Neural-network predictions

Crystal, Space group, Functional, Remark, Estimated least direct gap [eV]
CsGeSe3, P-1, ML-r2SCAN+rVV10, -, 1.71
Na₈In₄Bi₂SeS₆, #71, ML-HSE06 hybrid DFT, -, 1.16
Na₈(O₂)(OH)₆, #2, ML-r2SCAN meta-GGA, -, 3.17
TlAgMoS₄, #82, ML-HSE06 hybrid DFT, -, 2.10
HfO₃, #12, ML-r2SCAN+rVV10, -, 3.14
Na₂(BH₄)Cl, #88, ML-HSE06 hybrid DFT, -, 7.20
GdSc₃O₆, #14, ML-HSE06 hybrid DFT, -, 5.57
La₃HoAl₂Cu₆O₁₂, #4, ML-HSE06 hybrid DFT, 4f levels left out, 3.32
Al₉Ga₃Ag₄Te₈N₈, #2, ML-HSEsol, -, 1.69
CsLiCdAs₂O₇, #4, ML-HSE06 hybrid DFT, -, 4.91
AuSiNS, #56, ML-HSE06 hybrid DFT, -, 2.16
Cs₂LiCuF₆, #164, ML-HSE06 hybrid DFT, -, 4.26